# ML estimates (not first-principles results)

1. orthorhombic Al<sub>4</sub>AuBa<sub>3</sub> [Pmmn]: ML-r2SCAN meta-GGA ν 0.32
2. monoclinic Te<sub>3</sub>Ir<sub>8</sub> [C2/m]: ML-r2SCAN meta-GGA ν 0.29
3. tetragonal Au<sub>3</sub>CoY<sub>4</sub> [P4/mmm]: ML-r2SCAN meta-GGA ν 0.32
4. orthorhombic SnCeCsSe<sub>4</sub> [P2<sub>1</sub>2<sub>1</sub>2<sub>1</sub>]: ML-r2SCAN+rVV10 ν 0.26
5. hexagonal Sr<sub>3</sub>Ge<sub>3</sub>Ga<sub>2</sub> [P-62m]: ML-r2SCAN meta-GGA ν 0.22
6. rhombohedral Fe<sub>10</sub>Ge<sub>3</sub>O<sub>16</sub> [R-3m]: ML-r2SCAN+U ν 0.33
7. orthorhombic Sn<sub>3</sub>CaSr<sub>2</sub>Ge<sub>3</sub> [Imm2]: ML-r2SCAN meta-GGA ν 0.32
8. hexagonal CoCr<sub>4</sub>Zr<sub>9</sub> [P6<sub>3</sub>/mmc]: ML-r2SCAN meta-GGA ν 0.32
9. rhombohedral Sc<sub>3</sub>C [R-3]: ML-r2SCAN meta-GGA ν 0.27
10. monoclinic Ga<sub>5</sub>Ag<sub>2</sub>Mg<sub>5</sub> [C2/m]: ML-r2SCAN meta-GGA ν 0.32
11. monoclinic Al<sub>11</sub>RhCa [C2/m]: ML-r2SCAN meta-GGA ν 0.29
12. rhombohedral Ba<sub>2</sub>PCl [R-3m]: ML-r2SCAN+rVV10 ν 0.27
13. tetragonal In<sub>3</sub>AuW<sub>4</sub> [I4/mmm]: ML-r2SCAN meta-GGA ν 0.34
14. tetragonal RuCoCa<sub>2</sub>Si<sub>2</sub> [P-4]: ML-r2SCAN meta-GGA ν 0.21
15. orthorhombic Ir<sub>2</sub>Mg<sub>5</sub>La [Immm]: ML-r2SCAN meta-GGA ν 0.30
16. LaNiPdGe [R3m]: ML-r2SCAN meta-GGA ν 0.37